Provenance: each value below was estimated by a machine-learned model emulating the named method, and none was calculated or measured. Some random noise has been added.

The surrogate HSE value of the complex binding energy (positive means attraction) for neutral defects for a C atom occupying an O lattice site neighboring a Sb atom occupying a La lattice site in hexagonal La2O3 (P-3m1) is about 3.99 eV.
The predicted relaxed adhesion energy (work per area to split the interface, minimized over which surface keeps the impurity) for Ru(0001)/LiF(001) with an amount of N equivalent to 1/3 ML between film and substrate (remark: not checked against measurements), using surrogate r²SCAN, is 0.3 J m⁻².
What does surrogate r²SCAN+rVV10 give for the relaxed work of separation of a layer of Au(111) on a substrate of BaSO₄(100) with S at a dose of 6.9e14 cm^-2 sandwiched between them (remark: this method failed a lab check: a work of adhesion's change between two substrates)? 0.2 J m⁻².
When the NiAl(110)-on-Sc₂O₃(110) interface carrying N at an areal density of 13.2 nm^-2 (remark: not checked against measurements) is treated with surrogate r²SCAN, the relaxed interfacial work of separation is 0.42 J m⁻².
The surrogate HSE result for the pairing energy (neutral defects, positive if bound) of the B_{i}–O_{N} pair in h-boron nitride (P63/mmc) is about 2.7 eV.
Result for the Au_i defect at the buried interface of Tm (hcp)-covered SiGe(001) (remark: an idealized interface), surrogate r²SCAN level, minimum segregation energy (interface minus semiconductor interior, at the most favourable site): about -3.0 eV.
The surrogate r²SCAN+rVV10 data give the relaxed separation work (lower of the values for leaving the impurity on the film or on the substrate) for Sr-ended SrMoO₃(001) coated with Cu(001), with S impurities at 3.8e14 cm⁻² at the boundary (remark: this method has passed no lab check, and failed one on pairs that react) as 1.18 J m⁻².
Using surrogate r²SCAN, we find that the solute segregation energy (energy with the dopant at its preferred interface site less that with it in the semiconductor) for one H atom in an interstitial position sitting between the ErSi film and the Ge(110) surface (remark: an idealized interface) is -1.8 eV.
